Machine-learning estimates

With ML-r2SCAN+rVV10, we obtain for monolayer MoTe2 on Mo(110) a work of separation without relaxation of 1.59 J/m2.
With ML-r2SCAN+rVV10, we obtain for 1L PtSe2 contacted by Os (10-10) a work of separation without relaxation of 2.44 J/m2.